Surrogate-model predictions

At the ML-estimated r²SCAN+rVV10 level, the TaS2(0001) (P6_3/mmc)/RhSi(111) (P2_13) interface shows a W_sep of 1.6 J/m2.

At the ML-estimated r²SCAN+rVV10 level, Pm-3m Ni3Ge(111) on P-3m1 Tm2O2S(0001) (remark: this method failed a lab check: work of separation) shows a W_sep of 1.3 J/m2.

At the ML-estimated r²SCAN+rVV10 level, the Cu6Sn5(110) (C2/c)/CuBr(100) (F-43m) interface (remark: this method failed a lab check: work of separation) shows a W_sep of 0.9 J/m2.

According to ML-estimated r²SCAN+rVV10, the TiAl(001) (P4/mmm)/RuO2(110) (P4_2/mnm) interface has a W_sep of 6.6 J/m2.

According to ML-estimated r²SCAN+rVV10, Im-3m Ra(100) on P21/c La2SiO5(100) (remark: this method failed a lab check: work of separation) has a W_sep of 0.7 J/m2.

At the ML-estimated r²SCAN+rVV10 level, the YPt3(100) (Pm-3m)/TiNiSn(110) (F-43m) interface (remark: this method failed a lab check: work of separation) shows a W_sep of 4.2 J/m2.

According to ML-estimated r²SCAN+rVV10, Ir(001) on Sr-ended SrVO3(001) (cubic perovskite structure) (remark: this method has passed no lab check, and failed one on pairs that react) has a W_sep of 1.6 J/m2.

At the ML-estimated r²SCAN+rVV10 level, the Zn2SnO4(001) (Imma) [spinel (100)]/GeTe(100) (Fm-3m) interface shows a W_sep of 1.5 J/m2.

According to ML-estimated r²SCAN+rVV10, Pa-3 ZnSe2(100) on F-43m CdSe(110) has a W_sep of 0.4 J/m2.

According to ML-estimated r²SCAN+rVV10, the BaAg5(11-21) (P6/mmm)/Pt3Si(110) (C2/m) interface has a W_sep of 2.4 J/m2.

At the ML-estimated r²SCAN+rVV10 level, P63/mmc ZrNi3(0001) on Pbcm PbO(100) (remark: this method failed a lab check: work of separation) shows a W_sep of 1.3 J/m2.

According to ML-estimated r²SCAN+rVV10, the BaB2O4(11-20) (R3c)/RbNdS2(0001) (R-3m) interface has a W_sep of 0.6 J/m2.

At the ML-estimated r²SCAN+rVV10 level, the Cu3Au(110) (Pm-3m)/ScAlO3(001) (Pnma) interface (remark: this method failed a lab check: work of separation) shows a W_sep of 1.4 J/m2.

At the ML-estimated r²SCAN+rVV10 level, C2/m Nb2Se(001) on I4/mmm Sr4As2O(001) (remark: this method failed a lab check: work of separation) shows a W_sep of 0.8 J/m2.

At the ML-estimated r²SCAN+rVV10 level, the LaRh2(110) (Fd-3m)/ZnSe(110) (F-43m) interface (remark: this method failed a lab check: work of separation) shows a W_sep of 1.7 J/m2.

At the ML-estimated r²SCAN+rVV10 level, the SrMg2As2(0001) (P-3m1)/TiO2(112) (I4_1/amd) interface shows a W_sep of 0.8 J/m2.